Machine-learning estimates, not calculations

ML-r²SCAN+rVV10 predicts that Zr2InN(0001)/Pt2Ge(11-21) has a work of separation of 4.73 J/m2.